| compound | theory | remark | energy of formation [eV per atom] |
|---|---|---|---|
| a-B0.38P0.25Si0.19Mg0.18O1.76 | ML-r2SCAN+rVV10 | a learned potential made the glass | -2.7 |
| a-Ge0.44Te0.39S0.17 | ML-r2SCAN+rVV10 | a learned potential made the glass | 0.0 |
| a-Al0.39H0.23N0.2Ti0.18 (ρ = 1.971 g/cm³) | ML-r2SCAN+rVV10 | a learned potential made the glass | -0.9 |
| amorphous Co49Al35H16 oxide | ML-r2SCAN+rVV10 | a learned potential made the glass | -2.3 |
| amorphous Ti46C23B20Fe11 at 2.071 g/cm³ | ML-r2SCAN+rVV10 | a learned potential made the glass | -0.3 |
| a-Te0.55As0.23Se0.22 | ML-r2SCAN+rVV10 | a learned potential made the glass | 0.1 |
| a-Te0.69S0.19Ge0.08Ag0.04 | ML-r2SCAN+rVV10 | a learned potential made the glass | 0.1 |
| a-Bi0.57W0.36Mg0.07O2 | ML-r2SCAN+rVV10 | a learned potential made the glass | -1.9 |
| a-Ni14Si75Ta11 | ML-r2SCAN | a learned potential made the glass | 0.1 |
| a-Y0.74Si0.26O1.63 | ML-r2SCAN+rVV10 | a learned potential made the glass | -3.6 |
| a-P0.31Se0.27As0.22In0.2 | ML-r2SCAN+rVV10 | a learned potential made the glass | -0.2 |
| a-Te0.58As0.16In0.15P0.11 | ML-r2SCAN+rVV10 | a learned potential made the glass | 0.0 |